At the ML-DFT-r2SCAN level, amorphous Fe47Mo37B16 (remark: a learned potential made the glass) shows an E_form of 0.15 eV per atom.